crystal	symmetry	system	method	remark	result
LaAs3S6	#57	-	ML-HSE06	-	estimated E_gap 1.6 eV
HfSiO4(100) on an AgI(110) substrate	-	-	ML-r²SCAN+rVV10	this method failed a lab check	W_sep 0.4 J/m²
Sc4Ir2Pd	#139	(001)-oriented surface	ML-r²SCAN+rVV10	-	γ_surf 1.3 J/m²
Pb2MnInO5	#4	-	ML-r²SCAN+U	without LO-TO splitting	highest-frequency Γ mode without LO–TO splitting 623 cm-1